Predictions of a model fitted to DFT for known or invented materials

When NiTa3La6 (space group P6_322) is calculated with ML-DFT-PBEsol, the bulk resistivity at room temperature is 201 uOhm cm.
We ran ML-DFT-r2SCAN on PtSi (space group Cmcm) and found that its bulk resistivity at room temperature is 25.9 uOhm cm.
When CeNiIn2 (space group Cmcm) is calculated with ML-DFT-r2SCAN, the bulk resistivity at room temperature is 56 uOhm cm.
When Zr2Fe5SiB2 (space group P4/mbm) is calculated with ML-DFT-r2SCAN, the bulk resistivity at room temperature is 57 uOhm cm.